Mn2PaLi6 (space group Pna21) | ML-r2SCAN+U | unscreened plasma frequency: 2.0 eV
BeHgCd2Te4 (space group Pmmn) | ML-r2SCAN | estimated VBM–CBM gap: 1.2 eV
MnCo6Ge6 (space group P6/mmm), neutral Ge vacancy defect (v(Ge)), Ge-rich | ML-r2SCAN | defect formation energy: 1.2 eV
Pb(001) bonded to La2SiO5(−101) | ML-r2SCAN+rVV10 with HSE06 band edges | n-type Schottky barrier: 2.8 eV
ZnGa2SiN4 (space group Pmn21) | ML-r2SCAN | electronic contribution to the dielectric constant: 5.0
WRu (space group P4/mmm) | ML-r2SCAN | estimated VBM–CBM gap: 0.0 eV
CaMgSc4S8 (space group R3m) | ML-DD-RSH-CAM with spin-orbit coupling | estimated VBM–CBM gap: 3.6 eV
Mo2VC2 (space group C2/c) | ML-r2SCAN | E_form: -0.3 eV atom⁻¹
HgSeO3·H2O (space group P212121) | ML-HSE06 | estimated VBM–CBM gap: 4.6 eV
Au2Bi2Sb(01-15) surface (space group R-3m) | ML-RPBE | adsorption energy of COOH calculated with the RPBE functional: 0.2 eV
a-SnSiSbS (atomic ratio Sn:Si:Sb:S = 7:5:46:42) | ML-r2SCAN+rVV10 (remark: a learned potential made the glass) | mass per unit volume: 4.6 g/cm^3
Ti3Zr–a-HfO2 interface | ML-r2SCAN (remark: a learned potential made the glass; this method failed a lab check) | Φm,eff: 3.6 eV
NaLi2BAs2 (space group P-3m1) | ML-r2SCAN | estimated VBM–CBM gap: 1.2 eV
a-Si29.9Nb3O67.2 | ML-r2SCAN (remark: a learned potential made the glass) | εs: 4.3
a-GaGeS (atomic ratio Ga:Ge:S = 37:49:14) | ML-r2SCAN+D3 (remark: a learned potential made the glass) | ΔE_form: -0.3 eV atom⁻¹
crystalline Y3Si–a-Al2O3 interface | ML-r2SCAN (remark: a learned potential made the glass; this method failed a lab check) | Φm,eff: 3.3 eV